At the ML-r²SCAN+rVV10 level, a neutral Te vacancy in BaHg3ZnTe5 (P213) (Te-rich) shows a defect formation enthalpy ΔH_f of 1.33 eV. According to ML-r²SCAN, V(Ge)^× in Zr2Nb2GeC3 (P-1) (germanium chemical potential at its upper limit) has a defect formation enthalpy ΔH_f of 1.63 eV. According to ML-r²SCAN, V(Zr)^× in Ba2ZrIrO6 (I4/m) (zirconium chemical potential at its upper limit) has a defect formation enthalpy ΔH_f of 9.88 eV. According to ML-r²SCAN+U, V(O)^× in SrTi4(AsO4)6 (R-3) (oxygen chemical potential at its upper limit) has a defect formation enthalpy ΔH_f of 2.24 eV.